CsCuTiSeS2 (Cmc21), (110) surface, from the bulk band edges by ML-HSE06 -> ionization potential 3.75 eV
amorphous Ge0.15Sb0.16Te0.16Se0.53 by ML-r2SCAN+D3 (remark: a learned potential made the glass) -> estimated gap without tail states 1.46 eV
amorphous Fe0.76Hf0.14C0.1 by ML-r2SCAN (remark: a learned potential made the glass) -> density 9.06 g/cm³
BaAlH4I(10-1) surface (C2/m, #12) by ML-r2SCAN -> surface energy 0.20 J/m2
GaN–a-Hf0.6Nd0.4O1.54N0.17 interface by ML-r2SCAN with hybrid band edges (remark: a learned potential made the glass; this method failed a lab check; 4f levels left out) -> electron barrier 1.60 eV
ThTaN3 (R3m) by ML-r2SCAN -> electron effective mass 0.60 m_e
Ag2GeS3(20-1) surface (P21/c, #14), from the bulk band edges by ML-HSE06 -> ionization potential 6.28 eV
Gd2IrO6 (C2) by ML-HSE06 -> estimated band gap 1.88 eV
Ba2YGaTe5 (Cmc21, #36), Si_Ga center, growth conditions most conducive to defect formation by ML-r2SCAN+rVV10 with HSE06 band edges (remark: further charges may be stable) -> formation energy with Fermi level in mid gap 0.46 eV
Ca2SnPF3 (R-3m, #166), at 300 kelvin by ML-r2SCAN -> isotopically pure lattice thermal conductivity 2.71 W/(m K)
AcHTe (P63/mmc, #194) by ML-r2SCAN (remark: without LO-TO splitting) -> highest zone-center phonon 1002 cm-1
K dissolved in Co (hcp) at 400 K by ML-r2SCAN -> free energy of segregation to grain boundaries -1.77 eV
URu2Zn20(100) surface (Fd-3m, #227) by ML-r2SCAN -> work function 4.11 eV
amorphous Ge0.18As0.16Se0.66 by ML-HSE06 (remark: a learned potential made the glass) -> estimated gap without tail states 2.36 eV
Pd-doped Co at 800 K by ML-r2SCAN -> free energy of segregation to grain boundaries -0.31 eV
amorphous Hf0.44La0.34Zr0.16Si0.06O1.83 by ML-r2SCAN+rVV10 (remark: a learned potential made the glass) -> density 7.26 g/cm³
Sc2SnSe5 (Cm), Sc vacancy, in the growth that favours it most by ML-r2SCAN+rVV10 with HSE06 band edges (remark: further charges may be stable) -> formation energy with Fermi level in mid gap 1.35 eV
HgBeTe2 (Pna21, #33) by ML-r2SCAN -> static dielectric constant 13.6
Ba2Sr2Hg2MgScO5TeSeF (P4/nmm, #129) by ML-HSE06+D3 -> estimated band gap 1.22 eV
SrCaCdF6 (P-31c) by ML-r2SCAN -> hole mass 13.1 m_e
1L-MoSi2N4/Bi (01-12) interface by ML-r2SCAN+rVV10 with HSE06 band edges (remark: this method failed a lab check) -> electron barrier 0.38 eV
amorphous Zn0.07Ge0.09Te0.84 by ML-r2SCAN+rVV10 (remark: a learned potential made the glass) -> density 5.56 g/cm³
MnAgPd4 (P3, #143) by ML-HSE06 -> estimated band gap 0.00 eV
neodymium scandium oxide (NdScO3) (P63cm, #185), (11-20) facet, from the bulk band edges by ML-r2SCAN (remark: 4f levels left out) -> ionization potential 5.61 eV